Values estimated by a neural network for materials that may not exist.

ML-r2SCAN gives La2Dy3Sn5 [Cmc21, no. 36] a B0 of 63 GPa.
ML-HSE06 predicts that MgCdCaF6 [P42nm, no. 102] has a predicted energy band gap of 7.18 eV.
ML-r2SCAN with HSE06's shift predicts that amorphous Nb55Ta45 oxide (remark: a learned potential made the glass; this method failed a lab check) has a predicted optical band gap Eg from the Tauc plot of 4.26 eV.
ML-HSE06+SOC predicts that GaP/AlAs0.625P0.375 on MgS(110) (remark: this method failed a lab check) has an Ev(GaP) - Ev(AlAs0.625P0.375) of 0.33 eV.
ML-r2SCAN+rVV10 with HSE06 band edges predicts that cubic AlAs(110) covered by WC-type MoP(0001) (remark: this method failed a lab check) has a ΦBn of 0.85 eV.
ML-r2SCAN+rVV10 with HSE06 band edges gives 1L-ZrS2 contacted by RuAl(110) (remark: this method failed a lab check) a ΦBn of 0.57 eV.
ML-r2SCAN on a learned potential's paths predicts that Ge migration by the vacancy mechanism in Lu5Ir4Ge10 [P4/mbm] (path: the easiest) has a diffusion energy barrier of 1.18 eV.
ML-r2SCAN+rVV10 predicts that 1L-HfS2 contacted by In(101) has an unrelaxed work of adhesion of 0.50 J m-2.
ML-r2SCAN+rVV10 with HSE06 band edges predicts that I4/mcm Ta2Ni(110) on Pnma YAlO3(001) (remark: this method failed a lab check) has a ΦBn of 3.01 eV.
ML-r2SCAN predicts that amorphous silicon tantalum aluminum oxynitride (Ta/(Si+Ta+Al) = 0.19, Al/(Si+Ta+Al) = 0.07, N/(N+O) = 0.26) (remark: a learned potential made the glass) has an energy of formation per atom of -2.34 eV atom⁻¹.
ML-r2SCAN+rVV10 predicts that amorphous As22Se11Te67 (remark: a learned potential made the glass) has a dens. of 5.42 g/cm³.
ML-r2SCAN+rVV10 predicts that Ba12NiHf10WO36 [R3m, no. 160] has an E_f of -3.52 eV atom⁻¹.
ML-r2SCAN+rVV10 with HSE06 band edges gives cubic Li2S(110)/orthorhombic Sr3As4(110) an Ev(Li2S) - Ev(Sr3As4) of -1.96 eV.
ML-r2SCAN+rVV10 predicts that monolayer WSi2N4 on TiC(100) has an unrelaxed work of adhesion of 0.40 J m-2.
ML-r2SCAN with HSE06 band edges predicts that a vacancy on the nitrogen sublattice in H22C15SN10O10 [C2/m, no. 12] (remark: further charges may be stable) has a (0/-1) acceptor level above the valence band of 2.76 eV.
ML-r2SCAN gives Fe2Pd3Au [P4/mmm, no. 123] a B0 of 173 GPa.